Machine-learning estimates, not calculations

surrogate HSE06 predicts that the vacancy–Ni complex (V_Sn–Ni_i) in rutile tin dioxide [P42/mnm, tetragonal] has a binding energy (positive if they attract) (Fermi level at the valence band's top) of 2.57 eV.

surrogate HSE06 predicts that Zn on C's site next to a vacancy of Si in 3C-SiC [F-43m] (remark: shallow levels aren't counted) has a transition level above valence band (0/-1) of 1.55 eV.

estimated HSE06 gives the Cu–Sr complex (Cu_Hf–Sr_Hf) in baddeleyite-type hafnium oxide (remark: shallow levels aren't counted) a transition level above valence band (+1/0) of 0.35 eV.

ML-estimated HSE06 gives Li on Zn's site next to Sc on Zn's site in zinc-blende ZnSe [F-43m] a binding energy (positive if they attract) (between neutral defects) of 2.84 eV.

ML-HSE06 gives the As–Fe complex (As_C–Fe_i) in carbon [Fd-3m, cubic] a binding energy (positive if they attract) (As_C(0) + Fe_i(-1) → As_C–Fe_i(-1)) of 2.84 eV.

ML-HSE06 predicts that the In–Li complex (In_Y–Li_i) in cubic yttrium oxide [Ia-3, cubic] has a binding energy (positive if they attract) (between neutral defects) of 0.69 eV.

surrogate HSE06 gives the Ta–W complex (Ta_W–W_Se) in 2H-tungsten diselenide (remark: shallow levels aren't counted) a transition level above valence band (0/-1) of 0.28 eV.

estimated HSE06 predicts that the C–Fe complex (C_O–Fe_i) in cubic ceria has a binding energy (positive if they attract) (C_O(+1) + Fe_i(+1) → C_O–Fe_i(+2)) of 1.42 eV.

estimated HSE06 gives the Ni–vacancy complex (Ni_Zr–V_Zr) in monoclinic zirconia [P21/c, monoclinic] a binding energy (positive if they attract) (Ni_Zr(-2) + v_Zr(-4) → Ni_Zr–v_Zr(-6)) of -0.88 eV.

ML-HSE06 predicts that the Si–W complex (Si_Al–W_Al) in theta-alumina [C2/m, monoclinic] has a binding energy (positive if they attract) (Fermi level at the conduction band's bottom) of 0.56 eV.

ML-predicted HSE06 gives the Cu–S complex (Cu_Hf–S_O) in ordered Hf0.5Zr0.5O2 [Pc, monoclinic] (modeled as an ordered alloy) a binding energy (positive if they attract) (Cu_Hf(-1) + S_O(+2) → Cu_Hf–S_O(+1)) of 3.39 eV.

surrogate HSE06 predicts that As on Si's site next to Zn on Si's site in zinc-blende SiGe [F-43m] (an ordered alloy) (remark: shallow levels aren't counted) has a transition level above valence band (0/-1) of 0.12 eV.

surrogate HSE06 gives the In–Cu complex (In_Ga–Cu_i) in monoclinic gallium oxide a binding energy (positive if they attract) (Fermi level at the conduction band's bottom) of 0.26 eV.

ML-predicted HSE06 predicts that Ge on Ti's site next to Zn on Ti's site in tetragonal SrTiO3 [I4/mcm] (remark: shallow levels aren't counted) has a transition level above valence band (0/-2) of 0.81 eV.